Approximate values from a learned model for materials that may not exist (not simulated directly).

Formula, Functional, Remark, W_sep (unrelaxed) [J/m2]
"crystalline Hf3TiC4–Al2O3 interface, with 2 interfacial O atoms per nm²", ML-DFT (r2SCAN), a learned potential made the glass, 3.50
"crystalline NW–HfO2 interface, with 4.5 interfacial O atoms per nm²", ML-DFT (r2SCAN), a learned potential made the glass, 4.13
TcTi–SiO2 interface, ML-DFT (r2SCAN), a learned potential made the glass, 2.46
MoW on amorphous HfO2 with 7 O/nm² between them, ML-DFT (r2SCAN), a learned potential made the glass, 2.90
Sb3Be–HfSiO4 interface, ML-DFT (r2SCAN), a learned potential made the glass, 0.81
Cd3Al on amorphous HfO2, ML-DFT (r2SCAN), a learned potential made the glass, 1.06
Sn on amorphous HfSiO4 with 4.5 O/nm² between them, ML-DFT (r2SCAN), a learned potential made the glass, 1.42
largely disordered BaRu on amorphous HfO2 with 4.5 O/nm² between them, ML-DFT (r2SCAN), a learned potential made the glass, 2.70
PdAl–ZrO2 interface, ML-DFT (r2SCAN), a learned potential made the glass, 1.76
Cu3Lu–SiO2 interface, ML-DFT (r2SCAN), a learned potential made the glass, 1.67
Be3W–ZrO2 interface, ML-DFT (r2SCAN), a learned potential made the glass, 3.41
Hf3La–SiO2 interface, ML-DFT (r2SCAN), a learned potential made the glass, 2.49
largely disordered Sr3Al–ZrO2 interface, ML-DFT (r2SCAN), a learned potential made the glass, 3.45
Zr3Sb–Al2O3 interface, ML-DFT (r2SCAN), a learned potential made the glass, 1.72
"crystalline Mo3AlC4–HfSiO4 interface, with 2 interfacial O atoms per nm²", ML-DFT (r2SCAN), a learned potential made the glass, 1.69
"crystalline MoZrN2–ZrO2 interface, with 7 interfacial O atoms per nm²", ML-DFT (r2SCAN), a learned potential made the glass, 4.35